Values estimated by a neural network for known or invented materials

ML-r2SCAN+rVV10 gives Li₂Y₂Te₃S in P6₃/mmc a mh of 0.55 m0.

ML-r2SCAN+U predicts that NiSiB₂O₆ in R-3 has a mh of 3.3 m0.

ML-r²SCAN predicts that Zn₆NbO₁₆As₃ in P1 has a mh of 7.8 m0.

ML-r2SCAN+rVV10, averaged at 300 K gives Be3ZnCd2Te3Se3 in P1 a mean hole effective mass mh* of 0.56 m0.

ML-r2SCAN+rVV10 gives LaBaTe₂F in P4/nmm a mh of 1.18 m0.

ML-r2SCAN+rVV10 predicts that SrSb₂F₁₀ in Cc has a mh of 10.0 m0.

ML-r²SCAN predicts that GaAsO₃ in Cm has a mh of 1.95 m0.

ML-HSE06 with spin-orbit coupling where it matters, averaged at 300 K, over all directions gives Na3ScU2Te6 in C2/m (carriers: holes) an average effective mass of holes with the HSE06 hybrid functional of 1.72 m0.